{"formula": "Rh4Pd4Nb2Yb3La2", "sg": "No. 8", "xc": "ML-DFT (r2SCAN)", "Drude plasma energy (maximum over directions) [eV]": 2.24}
{"formula": "Y4HgLa8Na3O24", "sg": "No. 2", "xc": "ML-DFT (r2SCAN)", "average volume per atom [A^3/atom]": 15.0}
{"formula": "ZnRb3Cs3Br8", "sg": "No. 166", "xc": "ML-hybrid DFT (HSE06)", "predicted E_g (with SOC) [eV]": 4.58}
{"formula": "YIr3Ge2", "sg": "P6/mmm", "xc": "ML-DFT (r2SCAN)", "minimum unscreened plasma frequency [eV]": 3.06}